Surrogate-model predictions

We ran ML-estimated HSE06 on Na on Hf's site next to Nb on Hf's site in monoclinic HfO2 (space group P21/c) and found that its association energy (positive means attraction) for (Na_Hf–Nb_Hf) (q = -3) from Na_Hf (q = -3) + Nb_Hf (q = 0) is 0.22 eV. We ran ML-HSE06 on diffusion of Si-site Cd via Si vacancies in silicon carbide (SiC) (space group No. 186) (4H, q = -4) and found that its migration barrier is 3.77 eV.